Ca2Hf3Mg2In5SbIr2 [P1] by ML-r2SCAN meta-GGA → shear modulus μ 42.3 GPa